Estimates, from a fitted model

Columns: ML-estimated formation enthalpy [eV/atom]; ML-estimated room-temperature thermal conductivity [W/mK]; ML-estimated volume per atom [Å³]
ErNbH8, -0.22 11 8.48
AgBi, 0.03 17 24.7
Mn-Co-In compound MnCo2In, -0.10 16 13.56
samarium bismuth oxide SmBiO3, -2.49 1.3 15.67
Ca3Cu2O8, -1.77 3.4 12.07
Hg7Te4Br6, -0.45 0.38 31.4
Br2O5, 0.03 2.2 15.94
Zr0.11H0.89N0.935, -0.12 2.3 9.60